Estimates, from a fitted model

compound | ML-estimated thermal conductivity [W/(m K)]
Na0.9Rb0.1Br (sodium rubidium bromide) (#225) = 1.7
CuSiS3 = 2.1
ZnTl2SnSe4 (zinc thallium tin selenide) = 0.54
MgSnAs2 (magnesium tin arsenide) (#122) = 5.5
SrBiPbSe3F = 0.67
intermetallic YbZn2Bi2 = 1.9
Ir0.7Sn0.3O2 (iridium tin oxide) = 33
In6S10Sn = 1.1